Values estimated by a neural network.

crystal  method  remark  result
HgxMg1−xS (x = 0.3125)/InxGa1−xP (x = 0.4375), pseudomorphic on GaAs(001)  ML-HSE06+SOC  this method failed a lab check  ΔE_c (In0.4375Ga0.5625P relative to Hg0.3125Mg0.6875S) 0.49 eV
In0.25Al0.1875Ga0.5625As/ZnS0.25Se0.4375Te0.3125, pseudomorphic on GaAs0.0625Sb0.9375(001)  ML-HSE06+SOC  this method failed a lab check  ΔE_c (ZnS0.25Se0.4375Te0.3125 relative to In0.25Al0.1875Ga0.5625As) 0.46 eV
Al0.3125Ga0.6875As/Al0.6875Ga0.3125As0.875P0.125 on GaAs0.9375Sb0.0625(001)  ML-HSE06+SOC  this method failed a lab check  ΔE_c (Al0.6875Ga0.3125As0.875P0.125 relative to Al0.3125Ga0.6875As) -0.01 eV
HgxMg1−xS (x = 0.1875)/ZnxMg1−xS (x = 0.375), pseudomorphic on GaAs(001)  ML-HSE06+SOC  this method failed a lab check  ΔE_c (Zn0.375Mg0.625S relative to Hg0.1875Mg0.8125S) 0.66 eV
GaSb/In0.375Al0.25Ga0.375As0.25Sb0.75, pseudomorphic on GaSb(001)  ML-HSE06+SOC  this method failed a lab check  ΔE_c (In0.375Al0.25Ga0.375As0.25Sb0.75 relative to GaSb) -0.12 eV
GaAs1−xSbx (x = 0.9375)/In0.25Ga0.75As0.25P0.75, pseudomorphic on GaAs(001)  ML-HSE06+SOC  this method failed a lab check  ΔE_c (In0.25Ga0.75As0.25P0.75 relative to GaAs0.0625Sb0.9375) 0.04 eV
GaAs1−xSbx (x = 0.4375)/AlxGa1−xAs (x = 0.9375), pseudomorphic on InP(001)  ML-HSE06+SOC  this method failed a lab check  ΔE_c (Al0.9375Ga0.0625As relative to GaAs0.5625Sb0.4375) 0.17 eV
In0.25Ga0.75P0.1875Sb0.8125/In0.375Al0.625As0.5Sb0.5, pseudomorphic on InP(110)  ML-HSE06+SOC  this method failed a lab check  ΔE_c (In0.375Al0.625As0.5Sb0.5 relative to In0.25Ga0.75P0.1875Sb0.8125) 0.18 eV
AlP1−xSbx (x = 0.0625)/Si, pseudomorphic on GaAs(110)  ML-HSE06+SOC  this method failed a lab check  ΔE_c (Si relative to AlP0.9375Sb0.0625) -0.15 eV
InAs/In0.4375Al0.375Ga0.1875Sb, pseudomorphic on GaSb(001)  ML-HSE06+SOC  this method failed a lab check  ΔE_c (In0.4375Al0.375Ga0.1875Sb relative to InAs) 1.19 eV
AlAs1−xPx (x = 0.75)/InxGa1−xP (x = 0.5), pseudomorphic on GaAs(001)  ML-HSE06+SOC  this method failed a lab check  ΔE_c (In0.5Ga0.5P relative to AlAs0.25P0.75) 0.38 eV
CdxMg1−xSe (x = 0.75)/AlSb, pseudomorphic on GaSb(001)  ML-HSE06+SOC  this method failed a lab check  ΔE_c (AlSb relative to Cd0.75Mg0.25Se) 1.08 eV
In0.4375Ga0.5625As0.375Sb0.625/In0.4375Ga0.5625As0.75Sb0.25 on In0.25Ga0.75As(001)  ML-HSE06+SOC  this method failed a lab check  ΔE_c (In0.4375Ga0.5625As0.75Sb0.25 relative to In0.4375Ga0.5625As0.375Sb0.625) -0.28 eV
GaAs0.6875P0.25Sb0.0625/Si1−xGex (x = 0.3125), pseudomorphic on Si0.4375Ge0.5625(001)  ML-HSE06+SOC  this method failed a lab check  ΔE_c (Si0.6875Ge0.3125 relative to GaAs0.6875P0.25Sb0.0625) -0.43 eV
In0.25Ga0.75N/Al0.3125Ga0.6875N on Mg0.0625Zn0.9375O(0001)  ML-HSE06+SOC  this method failed a lab check  ΔE_c (Al0.3125Ga0.6875N relative to In0.25Ga0.75N) 0.94 eV
In0.9375Ga0.0625P/In0.3125Al0.6875As0.125P0.875 on AlAs(001)  ML-HSE06+SOC  this method failed a lab check  ΔE_c (In0.3125Al0.6875As0.125P0.875 relative to In0.9375Ga0.0625P) 0.22 eV
Al0.125Ga0.875As0.125Sb0.875/InxAl1−xAs (x = 0.6875), pseudomorphic on InP(001)  ML-HSE06+SOC  this method failed a lab check  ΔE_c (In0.6875Al0.3125As relative to Al0.125Ga0.875As0.125Sb0.875) -0.60 eV
InxAl1−xP (x = 0.625)/In0.125Al0.375Ga0.5As, pseudomorphic on ZnSe(001)  ML-HSE06+SOC  this method failed a lab check  ΔE_c (In0.125Al0.375Ga0.5As relative to In0.625Al0.375P) -0.03 eV
ZnO/AlxGa1−xN (x = 0.1875), pseudomorphic on AlN(0001)  ML-HSE06+SOC  this method failed a lab check  ΔE_c (Al0.1875Ga0.8125N relative to ZnO) 0.66 eV
GaAs1−xPx (x = 0.1875)/InP1−xSbx (x = 0.1875), pseudomorphic on InP(110)  ML-HSE06+SOC  this method failed a lab check  ΔE_c (InP0.8125Sb0.1875 relative to GaAs0.8125P0.1875) 0.17 eV
In0.6875Al0.3125As0.75P0.25/InxAl1−xAs (x = 0.25), pseudomorphic on GaAs(110)  ML-HSE06+SOC  this method failed a lab check  ΔE_c (In0.25Al0.75As relative to In0.6875Al0.3125As0.75P0.25) 0.19 eV
Al0.5Ga0.5As0.8125Sb0.1875/InxAl1−xAs (x = 0.6875), pseudomorphic on InP(001)  ML-HSE06+SOC  this method failed a lab check  ΔE_c (In0.6875Al0.3125As relative to Al0.5Ga0.5As0.8125Sb0.1875) -0.49 eV
In0.625Al0.1875Ga0.1875P/GaP on AlAs(001)  ML-HSE06+SOC  this method failed a lab check  ΔE_c (GaP relative to In0.625Al0.1875Ga0.1875P) -0.17 eV
Ge/ZnxCd1−xSe (x = 0.9375), pseudomorphic on Si0.5Ge0.5(001)  ML-HSE06+SOC  this method failed a lab check  ΔE_c (Zn0.9375Cd0.0625Se relative to Ge) -0.06 eV